# Machine-learning estimates for materials that may not exist (not simulated directly)

We ran ML-r²SCANh on Ba3MoO6 in R-3 and found that its static dielectric constant κ is 19.1. We ran ML-r2SCAN meta-GGA on the a-Al₂O₃/Mo₃Cu interface (remark: a learned potential made the glass; this method failed a lab check) and found that its gate electrode EWF is 4.01 eV. We ran ML-r²SCAN+rVV10 on KVTe₂ in C2/m, No. 12 and found that its plasma energy is 0.86 eV. We ran ML-r²SCAN+rVV10 on Ho2Th in R-3m (remark: 4f levels left out) and found that its predicted VBM–CBM gap is 0.00 eV. We ran ML-r²SCAN+U and HSE06 on TiV6Cd2O18 in P2/m and found that its ε_inf is 4.49. We ran ML-DD-RSH-CAM on Fe on Ta's site in HoTaO4 in C2/c (remark: further charges may be stable; 4f levels left out) and found that its charge-state transition level (0/-) referenced to the VBM is 1.80 eV. When Na₃AlMo₂O₆(VO₄)₂ in P1̄, No. 2 is calculated with ML-HSE06 hybrid DFT, the predicted VBM–CBM gap is 4.61 eV. When CaIrSi3 in I4mm is calculated with ML-r2SCAN meta-GGA, the plasma energy is 4.44 eV. When Ti₂PdSn in P4/mmm, No. 123 is calculated with ML-r2SCAN meta-GGA, the bulk modulus B0 is 131 GPa. We ran ML-r2SCAN meta-GGA on amorphous Ti-Ca-O (cation ratio Ti:Ca = 64:36) (remark: a learned potential made the glass) and found that its static k value is 21.8. When KBr(110) covered by ferroelectric orthorhombic HfO₂(100) is calculated with ML-r²SCAN+rVV10 with HSE06 band edges, the valence band offset of HfO₂ with respect to KBr is -0.82 eV. When a vacancy on the O sublattice (V_O) in Ca₂Si₇O₁₆ in R3̄, No. 148 (in the growth that favours it most) is calculated with ML-r²SCAN with HSE06 band edges (remark: further charges may be stable), the defect formation energy E^f for a mid-gap Fermi level is 1.42 eV. We ran ML-r2SCAN meta-GGA on a dilute Y impurity in face-centered cubic Au and found that its solution energy E_sol (elemental solute reference) is -2.72 eV. When the AlSb/In₀.₂₅Al₀.₃₁₂₅Ga₀.₄₃₇₅Sb heterojunction on a (001) GaSb substrate is calculated with ML-HSE06 + SOC (remark: this method failed a lab check), the valence band offset of AlSb with respect to In₀.₂₅Al₀.₃₁₂₅Ga₀.₄₃₇₅Sb is -0.40 eV. We ran ML-r²SCAN+rVV10 on Mg₂TaAl₁₀GaNi₄ in P4/mmm, No. 123 and found that its bulk modulus B0 is 116 GPa. When amorphous Zr-Ti-Lu-O (cation ratio Zr:Ti:Lu = 44:36:20) is calculated with ML-r²SCAN with HSE06's shift (remark: a learned potential made the glass; this method failed a lab check), the predicted optical band gap (Tauc) is 4.36 eV. When the (201) surface of Hf2Ni6Ga5 in Pm-3 is calculated with ML-r2SCAN meta-GGA, the specific surface energy is 1.88 J/m². We ran ML-r²SCAN, quasi-harmonic to first order on TiSiAs in P4/nmm, No. 129 and found that its mean linear thermal expansion coefficient at 300 K from r2SCAN is 10.3 ppm/K. When AgMo₃O₄(PO₄)₃ in P1̄, No. 2 is calculated with ML-r²SCAN+U, the effective mass of electrons is 8.6 m_e. When Ta4MnCo in C2/m is calculated with ML-r2SCAN meta-GGA, the plasma energy is 3.77 eV. We ran ML-r²SCAN+rVV10 on ordered In₀.₂₅Ga₁.₇₅CoTe₆Pt in Cmmm, No. 65 and found that its predicted VBM–CBM gap is 0.00 eV. We ran ML-r²SCAN, averaged at 300 K, over all directions on BaNd2Mo4O16 in C2/c and found that its average hole effective mass is 6.5 m_e. When ScInO₃ in Ibca, No. 73 is calculated with ML-r2SCAN meta-GGA, the predicted VBM–CBM gap is 3.12 eV. When Hf₆Mg₂V₂Sn₃O₂₂ in P4₂/ncm, No. 138 is calculated with ML-r²SCAN+rVV10, the bulk modulus B0 is 181 GPa. We ran ML-r2SCAN meta-GGA on LaCu₂O₄ (0 0 1) in I4₁/a, No. 88 (from the bulk band edges) and found that its VBM depth below vacuum is 4.81 eV. We ran ML-r²SCAN with hybrid band edges, after melting in r²SCAN on the a-Nd₀.₉La₀.₁O₁.₅/GaAs interface (remark: this method failed a lab check; 4f levels left out) and found that its conduction-edge offset (Nd₀.₉La₀.₁O₁.₅ relative to GaAs) is 1.72 eV. When Nb4N5 on N-terminated diamond(001) is calculated with ML-r²SCAN with HSE06 band edges (remark: this method failed a lab check), the n-SBH is 3.34 eV. When TlTiTe₂ (011̄1) in P3̄m1, No. 164 is calculated with ML-r2SCAN meta-GGA, the specific surface energy is 0.24 J/m². When TmMg(111) grown on orthorhombic BaTiO₃(100) is calculated with ML-r²SCAN+rVV10 (remark: this method failed a lab check), the ideal work of separation (W_sep) is 3.24 J/m². We ran ML-r2SCAN meta-GGA on Ca₅Mn₂Zn₂₂Ga₄ (101̄1) in R3̄m, No. 166 and found that its WF is 3.74 eV. We ran ML-r2SCAN meta-GGA on amorphous lead-antimony-tellurium (29 at.% Pb, 29 at.% Sb and 42 at.% Te) (remark: a learned potential made the glass) and found that its static k value is 41.3. We ran ML-RPBE on Ti₃Re₂Ni (0 0 1) in P4/mmm, No. 123 and found that its H adsorption energy (RPBE) is -0.65 eV.